One useful number: Cd3In0.7Al0.3Sb3 has an ML-estimated lattice contribution to the thermal conductivity of 1.07 W/(m K).
The reference value for the ML-estimated phonon thermal conductivity of GeBiSe3 is 1.09 W/(m K).
Nominal ML-estimated lattice thermal conductivity of GeBi3SbLi7: 1.45 W m⁻¹ K⁻¹
Lab notebook, p. 12: Sb2Te2.47Se0.53, ML-estimated lattice thermal conductivity = 1.20 W/(m K)